# Properties predicted by machine learning for real and hypothetical materials (not calculations)

- Al2CuNi7Pt15 [P-3m1]: ML-r²SCAN atomic volume 13.8 A^3/atom